Learned estimates of DFT results for possibly hypothetical materials.

ML-r2SCAN with HSE06 band edges predicts that vanadium substituting for Ba in BaCrIO$_6$ in Fm$\bar{3}$m, cubic (remark: further charges may be stable) has a transition level above valence band (+1/0) of 2.0 eV.
ML-r2SCAN with HSE06 band edges predicts that N substituting for O (N$_{\mathrm{O}}$) in SrSeO$_3$ (strontium selenite) in P2$_1$/m, monoclinic (remark: further charges may be stable) has a transition level above valence band (+1/0) of 1.6 eV.
ML-DD-RSH-CAM predicts that antisite Se on the As sublattice (Se$_{\mathrm{As}}$) in AgSi$_3$As$_2$Se$_2$ in P$\bar{4}$m2, tetragonal (remark: further charges may be stable) has a transition level above valence band (+1/0) of 1.3 eV.
ML-r2SCAN+rVV10 with HSE06 band edges gives the Bi self-interstitial (Bi$_{\mathrm{i}}$) in LaBi$_3$Se$_6$ (lanthanum bismuth selenide) in P2$_1$/m, monoclinic (remark: further charges may be stable) a transition level above valence band (+1/0) of 1.5 eV.
ML-r2SCAN with HSE06 band edges predicts that the Cs self-interstitial (Cs$_{\mathrm{i}}$) in NH$_4$CsF$_2$ in Pnma, orthorhombic (remark: further charges may be stable) has a transition level above valence band (+1/0) of 7.7 eV.
ML-r2SCAN+rVV10 with HSE06 band edges predicts that interstitial P in AlIn7P4N4 in R3m (remark: further charges may be stable) has a transition level above valence band (+1/0) of 0.8 eV.
ML-hybrid DFT (HSE06) gives O substituting for F (O$_{\mathrm{F}}$) in Ba$_3$HfF$_{10}$ (barium hafnium fluoride) in Cmcm, orthorhombic (remark: further charges may be stable) a transition level above valence band (+1/0) of 2.2 eV.
ML-r2SCAN with HSE06 band edges predicts that C substituting for O (C$_{\mathrm{O}}$) in YOF (yttrium oxide fluoride) in R$\bar{3}$m, rhombohedral (remark: further charges may be stable) has a transition level above valence band (+1/0) of 3.5 eV.
ML-hybrid DFT (HSE06) predicts that Sb substituting for O (Sb$_{\mathrm{O}}$) in C$_{20}$H$_{14}$O$_2$ in P$\bar{1}$, triclinic (remark: further charges may be stable) has a transition level above valence band (+1/0) of 0.9 eV.
ML-hybrid DFT (HSE06) predicts that P substituting for N (P$_{\mathrm{N}}$) in AlN (aluminium nitride) in P4$_2$/mnm, tetragonal (remark: further charges may be stable) has a transition level above valence band (+1/0) of 1.0 eV.
ML-r2SCAN with HSE06 band edges gives antisite Se on the Ba sublattice (Se$_{\mathrm{Ba}}$) in Ba$_4$As$_2$Se in Pbam, orthorhombic (remark: further charges may be stable) a transition level above valence band (+1/0) of 0.3 eV.
ML-hybrid DFT (HSE06) predicts that Pb substituting for Bi (Pb$_{\mathrm{Bi}}$) in LaMg$_3$Bi$_3$ intermetallic in R$\bar{3}$, rhombohedral (remark: further charges may be stable) has a transition level above valence band (+1/0) of 0.0 eV.
ML-r2SCAN with HSE06 band edges gives P on Si's site in Sr3Ga3SbSi2O14 in P321 (remark: further charges may be stable) a transition level above valence band (+1/0) of 4.9 eV.
ML-hybrid DFT (HSE06) gives Gd substituting for Zn (Gd$_{\mathrm{Zn}}$) in Zn$_8$Co$_{15}$ScS$_{32}$ (zinc cobalt scandium sulfide) in R$\bar{3}$m, rhombohedral (remark: further charges may be stable; 4f levels left out) a transition level above valence band (+1/0) of 1.7 eV.
ML-r2SCAN+rVV10 with HSE06 band edges gives the H interstitial (H$_{\mathrm{i}}$) in ordered InAs$_{0.5}$P$_{0.5}$ in R3m, rhombohedral (remark: further charges may be stable) a transition level above valence band (+1/0) of 0.8 eV.
ML-r2SCAN with HSE06 band edges gives interstitial O in ZnAl2O4 in Fd-3m (remark: further charges may be stable) a transition level above valence band (+1/0) of 1.1 eV.
ML-hybrid DFT (HSE06) gives a vacancy on the O sublattice (V$_{\mathrm{O}}$) in Zn$_7$Pt(O$_2$)$_8$ in R$\bar{3}$, rhombohedral (remark: further charges may be stable) a transition level above valence band (+1/0) of 0.6 eV.
ML-DD-RSH-CAM predicts that Ni substituting for In (Ni$_{\mathrm{In}}$) in ordered Ga$_{0.5}$In$_{0.5}$Sb in I$\bar{4}$2d, tetragonal (remark: further charges may be stable) has a transition level above valence band (+1/0) of 0.0 eV.
ML-hybrid DFT (HSE06) gives vanadium substituting for Sc in Ba$_2$Sc$_2$Se$_5$ (barium scandium selenide) in C2/m, monoclinic (remark: further charges may be stable) a transition level above valence band (+1/0) of 0.2 eV.
ML-hybrid DFT (HSE06) gives Cl substituting for Se (Cl$_{\mathrm{Se}}$) in SrCuScSe$_3$ (strontium copper scandium selenide) in P2$_1$/m, monoclinic (remark: further charges may be stable) a transition level above valence band (+1/0) of 1.3 eV.
ML-r2SCAN+rVV10 with HSE06 band edges gives I substituting for S (I$_{\mathrm{S}}$) in SrS (strontium monosulfide) in Fm$\bar{3}$m, cubic (remark: further charges may be stable) a transition level above valence band (+1/0) of 3.4 eV.
ML-r2SCAN with HSE06 band edges predicts that N substituting for O (N$_{\mathrm{O}}$) in Mg$_3$V$_2$O$_8$ (magnesium orthovanadate) in R$\bar{3}$m, rhombohedral (remark: further charges may be stable) has a transition level above valence band (+1/0) of 1.7 eV.
ML-hybrid DFT (HSE06) gives antisite Bi on the Cl sublattice (Bi$_{\mathrm{Cl}}$) in BiSbCl$_8$ in Pnma, orthorhombic (remark: further charges may be stable) a transition level above valence band (+1/0) of 2.0 eV.
ML-r2SCAN+rVV10 with HSE06 band edges gives C substituting for O (C$_{\mathrm{O}}$) in Sr$_3$SiO in Pnma, orthorhombic (remark: further charges may be stable) a transition level above valence band (+1/0) of 0.0 eV.